Neural-network predictions (not calculations):

ML-r2SCAN and r2SCAN+rVV10 gives triclinic ZrAg₄Te₃S in P-1 an ε_s of 12.3. ML-r2SCAN and HSE06 gives rhombohedral Cs₂Cu₃ZrF₁₂ in R-3m an ε_s of 9.2.